Machine-learning estimates, not calculations

Q: What does estimated HSE06 give for Ca on Al's site next to interstitial N in α-Al2O3 in R-3c (remark: shallow levels aren't counted)?
A: The (1+/0) defect level above the top of the valence band is 1.95 eV.

Q: What does ML-predicted HSE06 give for S on C's site next to interstitial Na in 4H-SiC in P63mc (remark: shallow levels aren't counted)?
A: The (3+/2+) defect level above the top of the valence band is 1.91 eV.

Q: What does surrogate HSE06 give for a hydrogen interstitial defect complexed with substitutional iodine on the oxygen site in monoclinic hafnium oxide in P2₁/c, #14 (remark: shallow levels aren't counted)?
A: The (2+/0) defect level above the top of the valence band is 3.78 eV.